Surrogate-model predictions

According to ML-predicted r2SCAN+rVV10, a film of Pd₇Se₂ (001) on Ir₃Si (110) has an interface separation energy of 3.62 J/m2.

At the ML-predicted r2SCAN+rVV10 level, a film of ZrSiS (001) on Y₂C (101̄4) shows an interface separation energy of 1.74 J/m2.

According to ML-predicted r2SCAN+rVV10, a film of ZrTe₃ (001) on BaMoO₃ (100) has an interface separation energy of 1.12 J/m2.

At the ML-predicted r2SCAN+rVV10 level, a film of YMg (110) on CaTe (100) (remark: this method failed a lab check: work of separation) shows an interface separation energy of 0.77 J/m2.

At the ML-predicted r2SCAN+rVV10 level, a film of ErMg (111) on Ca₄As₂O (101) (remark: this method failed a lab check: work of separation) shows an interface separation energy of 1.41 J/m2.

According to ML-predicted r2SCAN+rVV10, a film of Bi₄Se₃ (0001) on NiB (111) has an interface separation energy of 0.84 J/m2.

At the ML-predicted r2SCAN+rVV10 level, a film of Bi₂In₄S₉ (100) on AlInP₂ (112) [zincblende (110)] shows an interface separation energy of 0.62 J/m2.

According to ML-predicted r2SCAN+rVV10, the Mo (110)–V₂O₅ (001) interface (remark: this method failed a lab check: a work of adhesion's change between two substrates) has a work of interfacial separation per unit area of 2.48 J/m2.

At the ML-predicted r2SCAN+rVV10 level, Fd-3m Si(100) on Cmce Bi2TeO6(010) shows an interface separation energy of 3.35 J/m2.

At the ML-predicted r2SCAN+rVV10 level, the RuAl (110)–Ni₂B (101) interface (remark: this method has passed no lab check, and failed one on pairs that react) shows a work of interfacial separation per unit area of 4.42 J/m2.

According to ML-predicted r2SCAN+rVV10, P-3m1 TiSe2(0001) on Cmce LaOS(201) (remark: this method failed a lab check: work of separation) has an interface separation energy of 0.4 J/m2.

At the ML-predicted r2SCAN+rVV10 level, a film of Ta₂C (0001) on In (101) shows an interface separation energy of 3.27 J/m2.

At the ML-predicted r2SCAN+rVV10 level, a film of Tl (0001) on tetragonal ZrO₂ (001) (remark: this method failed a lab check: work of separation) shows an interface separation energy of 0.46 J/m2.

According to ML-predicted r2SCAN+rVV10, Pnma Ca2Ge(001) on P-421m BaS3(001) has an interface separation energy of 1.75 J/m2.

According to ML-predicted r2SCAN+rVV10, a film of ZnFe₂O₄ (100) on RuSe₂ (100) has an interface separation energy of 1.76 J/m2.

At the ML-predicted r2SCAN+rVV10 level, a film of NiGe (011) on Nb₅Si₃ (110) shows an interface separation energy of 3.39 J/m2.

At the ML-predicted r2SCAN+rVV10 level, a film of Pt₃Ge₂ (001) on Ag₂ZnSiS₄ (010) (remark: this method failed a lab check: work of separation) shows an interface separation energy of 0.71 J/m2.

According to ML-predicted r2SCAN+rVV10, a film of Al (111) on SrMg (110) has an interface separation energy of 1.49 J/m2.

At the ML-predicted r2SCAN+rVV10 level, P4/mmm FePt(101) on C2/c VS4(11-1) (remark: this method failed a lab check: work of separation) shows an interface separation energy of 1.57 J/m2.

According to ML-predicted r2SCAN+rVV10, the Zn (0001)–Ta₃N₅ (011) interface (remark: this method failed its lab check) has a work of interfacial separation per unit area of 0.96 J/m2.

At the ML-predicted r2SCAN+rVV10 level, a film of CoSi₂ (111) on MoC (112̄0) shows an interface separation energy of 3.42 J/m2.

At the ML-predicted r2SCAN+rVV10 level, a film of NbC (100) on YRh₂ (111) shows an interface separation energy of 2.77 J/m2.

At the ML-predicted r2SCAN+rVV10 level, the Ce (001)–NbSi₂ (0001) interface (remark: this method has passed no lab check, and failed one on pairs that react) shows a work of interfacial separation per unit area of 2.96 J/m2.

According to ML-predicted r2SCAN+rVV10, a film of Cu (100) on Ni (111) has an interface separation energy of 3.79 J/m2.